Surrogate-model predictions

ML-predicted r2SCAN+rVV10 run on orthorhombic Ni₂Ge (100) on tetragonal Tb₂O₂Te (102) (remark: this method failed a lab check: work of separation) finished: W_sep = 1.49 J m⁻²